Estimates for ideal, clean interfaces

| Crystal | Functional | Remark | Work of separation [J/m²] |
|---|---|---|---|
| Pb(111) deposited on α-cristobalite-structured SiO2(001) | ML-predicted r2SCAN+rVV10 | this method failed a lab check: a work of adhesion's change between two substrates | 0.85 |
| FePt(100) [P4/mmm]/MoTe2(0001) [P63/mmc] | ML-predicted r2SCAN+rVV10 | this method failed a lab check: work of separation | 1.27 |
| NiAl(110) on YPO4(100) (zircon structure) | ML-predicted r2SCAN+rVV10 | this method failed a lab check: a work of adhesion's change between two substrates | 0.71 |
| Cu3Au(111) deposited on ZrC(001) | ML-predicted r2SCAN+rVV10 | this method has passed no lab check, and failed one on pairs that react | 2.18 |
| Y2BiO2(001) [I4/mmm]/Nb4AlC3(0001) [P63/mmc] | ML-predicted r2SCAN+rVV10 | - | 2.95 |
| W(100) [Im-3m]/ZnP2(001) [P43212] | ML-predicted r2SCAN+rVV10 | this method failed a lab check: work of separation | 3.27 |
| Pd(001) on La2SiO5(100) (X1 oxyorthosilicate structure) | ML-predicted r2SCAN+rVV10 | this method failed a lab check: a work of adhesion's change between two substrates | 1.13 |
| Co2MnSi(111) [Fm-3m]/Ta5Si3(110) [I4/mcm] | ML-predicted r2SCAN+rVV10 | - | 4.76 |
| RbSmS2(0001) [R-3m]/SrMg2Bi2(0001) [P-3m1] | ML-predicted r2SCAN+rVV10 | - | 0.24 |
| Cr2AlC(10-10) [P63/mmc]/PdCoO2(01-12) [R-3m] | ML-predicted r2SCAN+rVV10 | - | 2.59 |
| Pbam Y4C5(110) on P-31m Ta2N(10-10) | ML-predicted r2SCAN+rVV10 | - | 2.93 |
| NbN(10-10) [P-6m2]/AgInO2(01-12) [R-3m] | ML-predicted r2SCAN+rVV10 | this method failed a lab check: work of separation | 1.2 |